formula & symmetry & system & functional & median speed (heat carriers) [km/s] \\
\hline
TbAgS₂ & P2₁/c, No. 14 & evaluated at temperature T = 300 K & ML-r2SCAN meta-GGA & 1.99 \\
Ba₃InSb₃ & Cmce, No. 64 & evaluated at temperature T = 300 K & ML-r2SCAN+rVV10 & 1.55 \\
yttrium oxyselenide (Y₂O₂Se) & P3̄m1, No. 164 & evaluated at temperature T = 300 K & ML-r2SCAN meta-GGA & 2.90 \\
BaLa₂RuO₇ & P2₁/c, No. 14 & evaluated at temperature T = 300 K & ML-r2SCAN meta-GGA & 2.46 \\
Lu₆TeO₁₂ & R3̄, No. 148 & evaluated at temperature T = 300 K & ML-r2SCAN meta-GGA & 2.71 \\
Ba₃Hf₂Mn₃V₆Ni₆O₃₄ & P1, No. 1 & evaluated at temperature T = 300 K & ML-r2SCAN+U & 2.80 \\
CsErS2 & R-3m & at 300 K & ML-r2SCAN+rVV10 & 1.89 \\
Zn2GaV3O11 & P-1 & at 300 K & ML-r2SCAN meta-GGA & 2.83 \\
La₃O₄(NO₃) & Cmmm, No. 65 & evaluated at temperature T = 300 K & ML-r2SCAN meta-GGA & 2.57 \\
HgMgAs₂ & Pna2₁, No. 33 & evaluated at temperature T = 300 K & ML-r2SCAN+rVV10 & 1.50 \\
Rb₆Se₃S₂ & R3̄m, No. 166 & evaluated at temperature T = 300 K & ML-r2SCAN+rVV10 & 1.45 \\
SrCaPb4O10 & Pbam & at 300 K & ML-r2SCAN meta-GGA & 2.23 \\
Fr₂LiScF₆ & Fm3̄m, No. 225 & evaluated at temperature T = 300 K & ML-r2SCAN meta-GGA & 1.84 \\
Ba₃BN₃ & P4/mmm, No. 123 & evaluated at temperature T = 300 K & ML-r2SCAN meta-GGA & 2.13 \\
MgNiP₄O₁₀ & Cmcm, No. 63 & evaluated at temperature T = 300 K & ML-r2SCAN+U & 3.10 \\
Ba6Fe(CN2)2N3 & P21212 & at 300 K & ML-r2SCAN meta-GGA & 1.83 \\
LiBe₆Sn₂Sb₂As₂P₃ & P1̄, No. 2 & evaluated at temperature T = 300 K & ML-r2SCAN+rVV10 & 2.60 \\
NaTlAgBiS₄ & P4̄, No. 81 & evaluated at temperature T = 300 K & ML-r2SCAN meta-GGA & 1.28 \\
AlO(NO₃) & Pcca, No. 54 & evaluated at temperature T = 300 K & ML-r2SCAN+rVV10 & 3.59 \\
SrCaMgAl₂P₄ & Pmn2₁, No. 31 & evaluated at temperature T = 300 K & ML-r2SCAN+rVV10 & 3.04 \\
Rb₂MnSnS₄ & Pc, No. 7 & evaluated at temperature T = 300 K & ML-r2SCAN meta-GGA & 1.53 \\
LaTiAlO6 & P312 & at 300 K & ML-r2SCAN meta-GGA & 3.02 \\
ReAsBr₄ & I4, No. 79 & evaluated at temperature T = 300 K & ML-r2SCAN+rVV10 & 1.33 \\
Mn₂P₂Se₆ & R3̄, No. 148 & evaluated at temperature T = 300 K & ML-r2SCAN+rVV10 & 2.24 \\